| Compound | Space group | System | Functional | Remark | Result |
|---|---|---|---|---|---|
| TaMn$_2$Se$_3$ homobilayer | - | - | ML-r2SCAN+rVV10 | this method failed a lab check | separation energy per unit area 0.33 J m⁻² |
| ML arsenene in contact with Ta (110) | - | - | ML-r2SCAN+rVV10 | - | unrelaxed work of separation W$_{sep}$ 3.2 J m⁻² |
| WCu2 | I4 | - | ML-r²SCAN | - | orientation-averaged linear expansion coefficient α(300 K) 10 ppm/K |
| GeSi | F$\bar{4}$3m | niobium substituting for silicon, in the growth that favours it most | ML-r2SCAN with HSE06 band edges | further charges may be stable | E$_{form}$ (E$_F$ at midgap) 3.3 eV |
| orthorhombic Bi$_2$Al$_4$O$_9$ (010) on cubic ScPdSb (100) | - | - | ML-r2SCAN+rVV10 with HSE06 band edges | - | VBO (Bi$_2$Al$_4$O$_9$ relative to ScPdSb) -3.4 eV |
| Ru (0001) on a SiO$_2$ (101) (α-cristobalite type) substrate | - | - | ML-r2SCAN+rVV10 with HSE06 band edges | - | Φ$_{Bn}$ 3.7 eV |
| NbZn2Ir | P4/mmm | (110) surface | ML-r2SCAN+rVV10 | - | work function φ 4.4 eV |
| TiNb$_3$O$_6$ | P$\bar{6}$2m | temperature: 300 | ML-r²SCAN | - | r2SCAN-BTE orientationally averaged lattice thermal conductivity at 300 K in the isotopically pure limit 22 W/m-K |
| Ba$_2$GeTe$_3$(1 0 0) slab | Pnma | - | ML-r2SCAN+rVV10 | - | surface formation energy 0.4 J m⁻² |
| Pr3RuCl3 | Pnma | - | ML-HSE06 | 4f levels left out | predicted VBM–CBM gap 0.0 eV |
| Y-doped Mo at 550 K | - | - | ML-r²SCAN | - | grain boundary segregation free energy -1.4 eV |
| C$_4$H$_3$O$_2$Cl$_2$I | P2$_1$ | - | ML-r2SCAN+rVV10 | - | m$_e$* 5 m₀ |